Approximate values from a learned model for known or invented materials.

With ML-r2SCAN meta-GGA, we obtain for the (331) face of C₁₁H₁₀O₂ (F4̄3m) a valence band maximum below the vacuum level of 5.6 eV.
Calculations on a Hf(0001)/WO₃(010) stack with ML-r2SCAN+rVV10 with HSE06 band edges yield an n-SBH of -0.1 eV.
Calculations on non-crystalline Ga₁₈Sb₇S₄₆Se₂₉ with ML-HSE06 hybrid DFT (remark: a learned potential made the glass) yield a predicted electronic gap not counting tail states of 1.8 eV.
Calculations on the V_Li defect in LiBa₂YH₄O₂ (Aea2) (growth conditions giving the lowest defect formation energy) with ML-r2SCAN with HSE06 band edges (remark: further charges may be stable) yield a formation energy with the Fermi level at midgap of 0.9 eV.
With ML-HSE06 hybrid DFT, we obtain for the (111) face of K₃LiPu₂S₆ (C2/m) (from the bulk band edges) a valence band maximum below the vacuum level of 5.1 eV.
With ML-r2SCAN meta-GGA, we obtain for the (001) face of Na₃Ca₂Br₇ (I4/mmm) a γ_surf of 0.1 J/m2.
Calculations on Hf3Zn3Co3MoAu5 (P4/mmm) with ML-r2SCAN meta-GGA yield a predicted bandgap energy of 0.0 eV.
With ML-r2SCAN with HSE06's shift, we obtain for non-crystalline 31.6Sc₂O₃–39.5MgO–28.9CaO (mol%) (remark: a learned potential made the glass; this method failed a lab check) a predicted E_Tauc of 5.3 eV.
With ML-r2SCAN+rVV10, we obtain for a K(110)/CdF₂(111) stack (remark: this method failed a lab check) a work of separation of 1.0 J/m2.
With ML-r2SCAN+U, we obtain for C₅H₁₂N₂O (C2/c) (remark: without LO-TO splitting) a top zone-centre optical mode of 3209 cm⁻¹.
Calculations on amorphous Zr61Ir21Ca18 with ML-r2SCAN meta-GGA (remark: a learned potential made the glass) yield a mass density of 7.3 g cm⁻³.
Calculations on HfGa₃Al₂ (Cmmm) with ML-r2SCAN meta-GGA yield a predicted bandgap energy of 0.0 eV.
Calculations on the (100) face of CaZn₂O₃ (Amm2) with ML-r2SCAN+rVV10 yield a valence band maximum below the vacuum level of 4.9 eV.
With ML-HSE06 hybrid DFT, we obtain for the Hᵢ defect in ZrWTeO₈ (C2/c) (remark: further charges may be stable) a (0/+1) donor level above the valence band of 3.4 eV.
Calculations on a Tl(101̄0) contact to single-layer Bi₂Te₃ with ML-r2SCAN+rVV10 with HSE06 band edges (remark: this method failed a lab check) yield an n-SBH of -0.8 eV.
With an ML model of a dielectric-dependent hybrid+SOC, we obtain for the junction between Pb₀.₅Ca₀.₅HfO₃ and AgTaO₃ (substrate: Ca₀.₅Pb₀.₅HfO₃(001)) (remark: this method failed a lab check) a conduction-band offset (AgTaO₃ minus Ca₀.₅Pb₀.₅HfO₃) of -1.6 eV.